Estimates for ideal, clean interfaces

Task: estimate the estimated r2SCAN+rVV10 result for diplatinum silicide (112) [I4/mmm] with an iron (100) [Im3̄m] overlayer.
Answer: interface separation energy 3.8 J/m^2

Task: estimate the estimated r2SCAN+rVV10 result for hafnium diboride (0001) [P6/mmm] with a Ba₂Nb₅O₉ (001) [P4/mmm] overlayer.
Answer: interface separation energy 2.36 J/m^2

Q: What does estimated r2SCAN+rVV10 give for the tungsten (110)–Zr-terminated zirconium diboride (0001) (aluminium diboride structure) interface (remark: this method has passed no lab check, and failed one on pairs that react)?
A: The work of interfacial separation per unit area is 4.96 J/m^2.

Task: estimate the estimated r2SCAN+rVV10 result for TiIr₃ (111) [Pm3̄m] with a tungsten mononitride (0001) [P6̄m2] overlayer.
Answer: interface separation energy 7.57 J/m^2

Q: What does estimated r2SCAN+rVV10 give for Fm-3m NdTe(100) on Pm-3m HoTl(111)?
A: The interface separation energy is 1.25 J/m^2.

Q: What does estimated r2SCAN+rVV10 give for In(101) on InTaO4(010) (wolframite structure) (remark: this method failed a lab check: a work of adhesion's change between two substrates)?
A: The work of interfacial separation per unit area is 0.92 J/m^2.

Task: estimate the estimated r2SCAN+rVV10 result for sodium (100) [Im3̄m] with a NdCd (100) [Pm3̄m] overlayer.
Answer: interface separation energy 0.82 J/m^2

Task: estimate the estimated r2SCAN+rVV10 result for niobium nitride (101̄0) [P6̄m2] with a LuRh₂ (100) [Fd3̄m] overlayer.
Answer: interface separation energy 2.79 J/m^2

Q: What does estimated r2SCAN+rVV10 give for the cobalt (0001)–rhodium silicide (001) (FeSi structure) interface (remark: this method has passed no lab check, and failed one on pairs that react)?
A: The work of interfacial separation per unit area is 3.45 J/m^2.

Q: What does estimated r2SCAN+rVV10 give for P4/nmm TmOI(001) on R-3m CuGaO2(01-12)?
A: The interface separation energy is 0.31 J/m^2.

Q: What does estimated r2SCAN+rVV10 give for hafnium disulfide (0001) [P3̄m1] with a potassium trisulfide (110) [Cmc2₁] overlayer?
A: The interface separation energy is 0.28 J/m^2.

Q: What does estimated r2SCAN+rVV10 give for molybdenum (110) [Im3̄m] with an YGe (001) [Cmcm] overlayer?
A: The interface separation energy is 2.89 J/m^2.

Task: estimate the estimated r2SCAN+rVV10 result for Ibam Ti6Ge5(110) on Pnma Cr3C(010).
Answer: interface separation energy 4.93 J/m^2

Task: estimate the estimated r2SCAN+rVV10 result for NbRh₃ (100) [Pm3̄m] with a TaMoN (001) [P4/nmm] overlayer.
Answer: interface separation energy 2.81 J/m^2

Task: estimate the estimated r2SCAN+rVV10 result for tantalum arsenide (103) [I4₁md] with a Pd₇Se₄ (010) [P2₁2₁2] overlayer.
Answer: interface separation energy 1.89 J/m^2

Q: What does estimated r2SCAN+rVV10 give for the lead (111)–yttrium orthoaluminate (001) (orthorhombic perovskite structure) interface (remark: this method failed a lab check: a work of adhesion's change between two substrates)?
A: The work of interfacial separation per unit area is 0.53 J/m^2.

Q: What does estimated r2SCAN+rVV10 give for strontium nitride bromide (101̄4) [R3̄m] with a diyttrium carbide (0001) [R3̄m] overlayer (remark: this method failed a lab check: work of separation)?
A: The interface separation energy is 0.53 J/m^2.

Task: estimate the estimated r2SCAN+rVV10 result for calcium stannate (100) [Pnma] with a Co₂MnSi (110) [Fm3̄m] overlayer (remark: this method failed a lab check: work of separation).
Answer: interface separation energy 1.95 J/m^2

Q: What does estimated r2SCAN+rVV10 give for hafnium diselenide (0001) [P3̄m1] with a nickel (111) [Fm3̄m] overlayer (remark: this method failed a lab check: work of separation)?
A: The interface separation energy is 1.18 J/m^2.

Task: estimate the estimated r2SCAN+rVV10 result for P4/mmm FePt(100) on Pnma K2SO4(001) (remark: this method failed a lab check: work of separation).
Answer: interface separation energy 0.49 J/m^2

Q: What does estimated r2SCAN+rVV10 give for I4/mmm PbF4(001) on R-3m Cs2O(0001)?
A: The interface separation energy is 1.4 J/m^2.

Q: What does estimated r2SCAN+rVV10 give for zirconium trialuminide (101) [I4/mmm] with a cobalt monogermanide (100) [C2/m] overlayer?
A: The interface separation energy is 3.11 J/m^2.

Task: estimate the estimated r2SCAN+rVV10 result for molybdenum dioxide (100) [P4₂/mnm] with a scandium arsenide (100) [Fm3̄m] overlayer.
Answer: interface separation energy 1.2 J/m^2

Q: What does estimated r2SCAN+rVV10 give for dysprosium chloride (010) [Cmcm] with a tin (100) [I4₁/amd] overlayer (remark: this method failed a lab check: work of separation)?
A: The interface separation energy is 0.32 J/m^2.

Task: estimate the estimated r2SCAN+rVV10 result for the gold (111)–ditungsten boride (101) (CuAl2 structure) interface (remark: this method has passed no lab check, and failed one on pairs that react).
Answer: work of interfacial separation per unit area 3.27 J/m^2

Task: estimate the estimated r2SCAN+rVV10 result for Cmcm Pd3Te2(110) on Pm-3m HfRu(111).
Answer: interface separation energy 3.54 J/m^2

Task: estimate the estimated r2SCAN+rVV10 result for F-43m InP(110) on P31c Ge3N4(10-10).
Answer: interface separation energy 1.65 J/m^2

Task: estimate the estimated r2SCAN+rVV10 result for Pd₃Sn (100) [Pm3̄m] with a trinickel phosphide (100) [I4̄] overlayer.
Answer: interface separation energy 3.24 J/m^2

Q: What does estimated r2SCAN+rVV10 give for Pm-3m YbHg(110) on I4/mmm Y2BiO2(103)?
A: The interface separation energy is 1.39 J/m^2.

Q: What does estimated r2SCAN+rVV10 give for pentatitanium trisilicide (0001) [P6₃/mcm] with a V₂GaC (0001) [P6₃/mmc] overlayer?
A: The interface separation energy is 4.93 J/m^2.

Task: estimate the estimated r2SCAN+rVV10 result for Pm-3m SmRh(100) on Im-3m V(100).
Answer: interface separation energy 5.06 J/m^2

Q: What does estimated r2SCAN+rVV10 give for copper indium oxide (011̄2) [R3̄m] with a Ti₃AlN (111) [Pm3̄m] overlayer (remark: this method failed a lab check: work of separation)?
A: The interface separation energy is 3.24 J/m^2.